Estimates for ideal, clean interfaces

Task: estimate the surrogate r²SCAN+rVV10 result for Sc2C(01-11) [P-3m1]/Nb4O5(101) [P42/nmc].
Answer: work of separation per unit area 2.67 J/m2

Q: What does surrogate r²SCAN+rVV10 give for Nb2B3(010) [Cmcm]/As(0001) [R-3m]?
A: The work of separation per unit area is 2.43 J/m2.

Task: estimate the surrogate r²SCAN+rVV10 result for Sc(0001)/Y-ended aluminium diboride-structured YB2(0001) (remark: this method has passed no lab check, and failed one on pairs that react).
Answer: interface separation energy 2.28 J/m2

Q: What does surrogate r²SCAN+rVV10 give for MnPd(110) [P4/mmm]/ZrSi(001) [Cmcm]?
A: The work of separation per unit area is 3 J/m2.

Q: What does surrogate r²SCAN+rVV10 give for Sc(0001)/zircon-structured ZrSiO4(100) (remark: this method failed a lab check: a work of adhesion's change between two substrates)?
A: The interface separation energy is 2 J/m2.

Task: estimate the surrogate r²SCAN+rVV10 result for TaSb2(10-1) [C2/m]/V(100) [Im-3m].
Answer: work of separation per unit area 2.97 J/m2

Q: What does surrogate r²SCAN+rVV10 give for Cr(110)/scheelite-structured CaMoO4(112) (remark: this method failed a lab check: a work of adhesion's change between two substrates)?
A: The interface separation energy is 1.43 J/m2.

Q: What does surrogate r²SCAN+rVV10 give for MgAl2C2(0001) [P-3m1]/ScAlN2(100) [Pmc21] [wurtzite (11-20)]?
A: The work of separation per unit area is 1.71 J/m2.

Q: What does surrogate r²SCAN+rVV10 give for RuAl(110)/pseudobrookite-structured Ta3N5(110) (remark: this method failed its lab check)?
A: The interface separation energy is 2.32 J/m2.

Q: What does surrogate r²SCAN+rVV10 give for Pm-3m Ti3AlC(110) on R-3m SrZrN2(10-14) (remark: this method failed a lab check: work of separation)?
A: The work of separation per unit area is 2.24 J/m2.

Task: estimate the surrogate r²SCAN+rVV10 result for SrSn2As2(0001) [R-3m]/La2BiO2(101) [I4/mmm].
Answer: work of separation per unit area 0.63 J/m2

Q: What does surrogate r²SCAN+rVV10 give for VNi3(101) [I4/mmm]/CdTe(110) [F-43m] (remark: this method failed a lab check: work of separation)?
A: The work of separation per unit area is 2.21 J/m2.

Q: What does surrogate r²SCAN+rVV10 give for P4/mbm Nb3Si2(100) on P4/mmm FePd(001)?
A: The work of separation per unit area is 5.41 J/m2.

Q: What does surrogate r²SCAN+rVV10 give for Ba2OTe(001) [P4/nmm]/BaSnF6(01-12) [R-3]?
A: The work of separation per unit area is 0.4 J/m2.

Q: What does surrogate r²SCAN+rVV10 give for Si3Ge(112) [P-4m2] [diamond structure (110)]/Bi2In4S9(100) [P21/m]?
A: The work of separation per unit area is 1 J/m2.

Task: estimate the surrogate r²SCAN+rVV10 result for Be(0001)/C-ended tungsten carbide-structured WC(0001) (remark: this method has passed no lab check, and failed one on pairs that react).
Answer: interface separation energy 6.05 J/m2